Compound; Method; Remark; ΔVth [V]
SiO₂/HfO₂ (amorphous, oxide dipole layer with La/P = 50/50); ML-r2SCAN; "a learned potential made the glass; this method failed a lab check; the HfO2 is largely crystalline"; -0.490
SiO₂/HfO₂ (amorphous, oxide dipole layer with Sc/Y = 75/25); ML-r2SCAN; "a learned potential made the glass; this method failed a lab check; the HfO2 is largely crystalline"; -0.188
SiO₂/HfO₂ (amorphous, oxide dipole layer with Sm/Y = 75/25); ML-r2SCAN; "a learned potential made the glass; this method failed a lab check; the HfO2 is largely crystalline"; -0.477
amorphous SiO2/HfO2 with an oxide layer of 75% Pr and 25% Li; ML-r2SCAN; "a learned potential made the glass; this method failed a lab check; the HfO2 is largely crystalline"; -0.718
SiO₂/HfO₂ (amorphous, oxide dipole layer with Tb/Nd = 75/25); ML-r2SCAN; "a learned potential made the glass; this method failed a lab check; the HfO2 is largely crystalline"; -0.461
SiO₂/HfO₂ (amorphous, oxide dipole layer with In/Th = 50/50); ML-r2SCAN; "a learned potential made the glass; this method failed a lab check; the HfO2 is largely crystalline"; -0.214
SiO₂/HfO₂ (amorphous, oxide dipole layer with Mo/Yb = 50/50); ML-r2SCAN; "a learned potential made the glass; this method failed a lab check; the HfO2 is largely crystalline"; -0.122
SiO₂/HfO₂ (amorphous, oxide dipole layer with Ac/Tm = 50/50); ML-r2SCAN; "a learned potential made the glass; this method failed a lab check; the HfO2 is largely crystalline"; -0.433
amorphous SiO2/HfO2 with an oxide layer of 75% Sn and 25% Ca; ML-r2SCAN; "a learned potential made the glass; this method failed a lab check; the HfO2 is largely crystalline"; -0.253
amorphous SiO2/HfO2 with an oxide layer of 50% Ca and 50% La; ML-r2SCAN; "a learned potential made the glass; this method failed a lab check; the HfO2 is largely crystalline"; -0.789
SiO₂/HfO₂ (amorphous, oxide dipole layer with Sm/Sr = 50/50); ML-r2SCAN; "a learned potential made the glass; this method failed a lab check; the HfO2 is largely crystalline"; -0.892
SiO₂/HfO₂ (amorphous, oxide dipole layer with Gd/U = 75/25); ML-r2SCAN; "a learned potential made the glass; this method failed a lab check; the HfO2 is largely crystalline"; -0.306
SiO₂/HfO₂ (amorphous, oxide dipole layer with Pb/Ge = 75/25); ML-r2SCAN; "a learned potential made the glass; this method failed a lab check; the HfO2 is largely crystalline"; -0.790
SiO₂/HfO₂ (amorphous, oxide dipole layer with Ho/Zr = 50/50); ML-r2SCAN; "a learned potential made the glass; this method failed a lab check; the HfO2 is largely crystalline"; -0.209
SiO₂/HfO₂ (amorphous, oxide dipole layer with Zr/Hg = 75/25); ML-r2SCAN; "a learned potential made the glass; this method failed a lab check; the HfO2 is largely crystalline"; -0.457
SiO₂/HfO₂ (amorphous, oxide dipole layer with Po/Sc = 75/25); ML-r2SCAN; "a learned potential made the glass; this method failed a lab check; the HfO2 is largely crystalline"; -0.777
SiO₂/HfO₂ (amorphous, oxide dipole layer with Ag/Dy = 50/50); ML-r2SCAN; "a learned potential made the glass; this method failed a lab check; the HfO2 is largely crystalline"; -0.835
amorphous SiO2/HfO2 with an oxide layer of 75% Dy and 25% Nd; ML-r2SCAN; "a learned potential made the glass; this method failed a lab check; the HfO2 is largely crystalline"; -0.440
SiO₂/HfO₂ (amorphous, oxide dipole layer with Eu/Sr = 75/25); ML-r2SCAN; "a learned potential made the glass; this method failed a lab check; the HfO2 is largely crystalline"; -0.622
amorphous SiO₂/HfO₂ with a mixed-oxide dipole layer (50% Dy, 50% V, 10.9×10¹⁴ cations/cm²); ML-r2SCAN; "a learned potential made the glass; this method failed a lab check; the HfO2 is largely crystalline"; -0.222
SiO₂/HfO₂ (amorphous, oxide dipole layer with P/Ga = 75/25); ML-r2SCAN; "a learned potential made the glass; this method failed a lab check; the HfO2 is largely crystalline"; -0.298
SiO₂/HfO₂ (amorphous, oxide dipole layer with Al/Rb = 75/25); ML-r2SCAN; "a learned potential made the glass; this method failed a lab check; the HfO2 is largely crystalline"; -0.569
amorphous SiO₂/HfO₂ with a mixed-oxide dipole layer (50% Te, 50% Ca, 3.6×10¹⁴ cations/cm²); ML-r2SCAN; "a learned potential made the glass; this method failed a lab check; the HfO2 is largely crystalline"; -0.760
SiO₂/HfO₂ (amorphous, oxide dipole layer with Ag/Ga = 75/25); ML-r2SCAN; "a learned potential made the glass; this method failed a lab check; the HfO2 is largely crystalline"; -0.795
SiO₂/HfO₂ (amorphous, oxide dipole layer with Ho/Al = 75/25); ML-r2SCAN; "a learned potential made the glass; this method failed a lab check; the HfO2 is largely crystalline"; -0.263
amorphous SiO₂/HfO₂ with a mixed-oxide dipole layer (50% Po, 50% Y, 3.6×10¹⁴ cations/cm²); ML-r2SCAN; "a learned potential made the glass; this method failed a lab check; the HfO2 is largely crystalline"; -0.736
amorphous SiO2/HfO2 with an oxide layer of 75% Li and 25% Ti; ML-r2SCAN; "a learned potential made the glass; this method failed a lab check; the HfO2 is largely crystalline"; -0.780
SiO₂/HfO₂ (amorphous, oxide dipole layer with Pm/Sm = 75/25); ML-r2SCAN; "a learned potential made the glass; this method failed a lab check; the HfO2 is largely crystalline"; -0.540
amorphous SiO2/HfO2 with an oxide layer of 75% Th and 25% Sc; ML-r2SCAN; "a learned potential made the glass; this method failed a lab check; the HfO2 is largely crystalline"; -0.336
SiO₂/HfO₂ (amorphous, oxide dipole layer with Bi/Sn = 50/50); ML-r2SCAN; "a learned potential made the glass; this method failed a lab check; the HfO2 is largely crystalline"; -0.371
SiO₂/HfO₂ (amorphous, oxide dipole layer with Th/Ga = 75/25); ML-r2SCAN; "a learned potential made the glass; this method failed a lab check; the HfO2 is largely crystalline"; -0.291
amorphous SiO2/HfO2 with an oxide layer of 75% W and 25% Yb; ML-r2SCAN; "a learned potential made the glass; this method failed a lab check; the HfO2 is largely crystalline"; -0.144